Surrogate-model predictions

crystal  space group  system  theory  association energy for S_C• + Sn_Si× -> (S_C–Sn_Si)• (> 0 is attractive) [eV]
4H-SiC  P63mc  S on C's site next to Sn on Si's site  surrogate HSE06  -0.05